Surrogate-model predictions

| Compound | Functional | Remark | Work of separation [J/m^2] |
|---|---|---|---|
| cubic LiCl(100) deposited on cubic Rb₂TeCl₆(100) | ML-predicted r2SCAN+rVV10 | - | 0.19 |
| cubic ScB₁₂(111) deposited on orthorhombic ScGe₂(010) | ML-predicted r2SCAN+rVV10 | - | 3.66 |
| orthorhombic HfSi(210) deposited on TaN(11-20) [P-6m2] | ML-predicted r2SCAN+rVV10 | - | 3.27 |
| anti-ThCr2Si2-type La₂BiO₂(103) deposited on tetragonal FeGa₃(101) | ML-predicted r2SCAN+rVV10 | this method failed a lab check: work of separation | 1.41 |
| hexagonal PbI₂(0001) [4H polytype] deposited on monoclinic LuTaO₄(010) | ML-predicted r2SCAN+rVV10 | - | 0.26 |
| δ-Ni₂Si(101) deposited on hexagonal Dy(10-10) | ML-predicted r2SCAN+rVV10 | - | 3.57 |
| orthorhombic FeSe₂(010) deposited on cubic PbTe(100) | ML-predicted r2SCAN+rVV10 | - | 0.47 |
| P63/mcm Zr5Si3(0001) on R-3m TlBiTe2(01-12) | ML-predicted r2SCAN+rVV10 | this method failed a lab check: work of separation | 2.24 |
| Fd-3m MgAl2O4(100) on I-42d AgGaS2(101) | ML-predicted r2SCAN+rVV10 | - | 1.72 |
| tetragonal TaP(001) deposited on orthorhombic BaI₂(100) | ML-predicted r2SCAN+rVV10 | this method failed a lab check: work of separation | 0.99 |
| CsCl-type PrHg(111) deposited on hexagonal TiB₂(0001) | ML-predicted r2SCAN+rVV10 | - | 3.56 |
| tetragonal Ti₅Si₄(001) deposited on orthorhombic NiSi(011) | ML-predicted r2SCAN+rVV10 | - | 3.41 |
| cubic ScPd₃(110) deposited on tetragonal Zr₅Te₄(110) | ML-predicted r2SCAN+rVV10 | - | 2.21 |
| cubic Yb(100) deposited on tetragonal Zr₃Ge(100) | ML-predicted r2SCAN+rVV10 | - | 2.02 |
| cubic Li₂S(111) deposited on trigonal CaZn₂P₂(0001) | ML-predicted r2SCAN+rVV10 | - | 1.11 |
| hexagonal YB₂(10-11) deposited on cubic Ta₃Al₂C(100) | ML-predicted r2SCAN+rVV10 | - | 3.94 |
| F-43m ZnTe(110) on Fm-3m K2Se(110) | ML-predicted r2SCAN+rVV10 | - | 0.48 |
| cubic HfN(100) deposited on monoclinic Ni₃Sn₄(100) | ML-predicted r2SCAN+rVV10 | - | 2.85 |
| cubic Ge(111) deposited on cubic CsBr(110) | ML-predicted r2SCAN+rVV10 | - | 0.36 |
| hexagonal Zr(10-11) deposited on tetragonal ScPO₄(100) | ML-predicted r2SCAN+rVV10 | this method failed a lab check: work of separation | 1.8 |
| I4/mmm In(001) on Pm-3m NdHg(111) | ML-predicted r2SCAN+rVV10 | - | 1.72 |
| Pm-3m MgAu(110) on F-43m InSb(110) | ML-predicted r2SCAN+rVV10 | this method failed a lab check: work of separation | 1.11 |
| P21/m Bi2In4S9(100) on Fm-3m LiCl(100) | ML-predicted r2SCAN+rVV10 | - | 0.21 |
| cubic ScPt₃(100) deposited on cubic ScSb(100) | ML-predicted r2SCAN+rVV10 | - | 3.1 |
| bcc Cr(100) deposited on monoclinic Bi₂O₃(010) | ML-predicted r2SCAN+rVV10 | this method failed a lab check: work of separation | 1.29 |
| CuZn(110) coating on Sc₂Si₂O₇(110) | ML-predicted r2SCAN+rVV10 | this method failed a lab check: a work of adhesion's change between two substrates | 0.73 |
| cubic YIr₂(111) deposited on tetragonal Sr₂TiO₄(001) | ML-predicted r2SCAN+rVV10 | this method failed a lab check: work of separation | 1.37 |
| α-Ta(110) deposited on orthorhombic CaZrO₃(100) | ML-predicted r2SCAN+rVV10 | this method failed a lab check: work of separation | 2.25 |
| Pd(001) coating on NiGe(111) | ML-predicted r2SCAN+rVV10 | this method has passed no lab check, and failed one on pairs that react | 3.81 |
| Ba(110) coating on Mo₂B(101) | ML-predicted r2SCAN+rVV10 | this method has passed no lab check, and failed one on pairs that react | 2.06 |
| Mg(0001) coating on KMgF₃(110) | ML-predicted r2SCAN+rVV10 | this method failed a lab check: a work of adhesion's change between two substrates | 0.53 |
| tetragonal Zr₃Te(100) deposited on α-W(110) | ML-predicted r2SCAN+rVV10 | - | 3.47 |